A fitted model's guesses for real and hypothetical materials:

ML-r2SCAN predicts that a film of GdSi2 on InGaAs2 (001) has an interface energy of -0.53 J/m².

ML-r2SCAN predicts that a film of Mo2S3 on InP (001) has an interface energy of 0.52 J/m².

ML-r2SCAN gives a film of Ti5Si3 on GaN (0001) an interface energy of 0.38 J/m².

ML-r2SCAN gives a film of PdGe on InGaP2 (110) an interface energy of 0.74 J/m².

ML-r2SCAN gives a film of Ta2Co on GaAs (110) an interface energy of 0.92 J/m².

ML-r2SCAN predicts that a film of Ni2Ge on ZnO (0001) has an interface energy of 1.42 J/m².

ML-r2SCAN gives ErSi on AlGaSb2(001) an interface energy of 0.28 J/m².

ML-r2SCAN gives a film of Hf3Si2 on AlGaN2 (0001) an interface energy of 0.11 J/m².

ML-r2SCAN gives a film of PdTe on InP (110) an interface energy of 0.50 J/m².

ML-r2SCAN predicts that a film of Yb3Ge5 on InGaP2 (001) has an interface energy of -0.03 J/m².

ML-r2SCAN gives a film of HfGe on GaN (000-1) an interface energy of 0.53 J/m².

ML-r2SCAN gives a film of PtSn4 on AlGaN2 (10-10) an interface energy of 1.64 J/m².